Surrogate-model predictions

Compound  Functional  Remark  Ideal work of separation [J/m²]
GeSb₂Te₄ (0001) on top of cubic CdSe (111)A  ML-estimated r²SCAN+rVV10  -  0.29
Sc₅Si₃ (101̄0) on top of LaZn₅ (101̄0)  ML-estimated r²SCAN+rVV10  -  2.6
Ca(111) on ZrSi(111) (FeB structure)  ML-estimated r²SCAN+rVV10  this method has passed no lab check, and failed one on pairs that react  1.85
YSi (010) on top of BaMg₂P₂ (101̄1)  ML-estimated r²SCAN+rVV10  this method failed a lab check: work of separation  1.19
Ti₅Si₄ (001) on top of MgF₂ (100)  ML-estimated r²SCAN+rVV10  this method failed a lab check: work of separation  0.84
TaB (010) on top of LiZn (100)  ML-estimated r²SCAN+rVV10  -  3.23
tetragonal MoO₂ (100) on top of Mn₂Au (110)  ML-estimated r²SCAN+rVV10  -  2
FeCo (110) on top of PtCoO₂ (112̄0)  ML-estimated r²SCAN+rVV10  -  3.07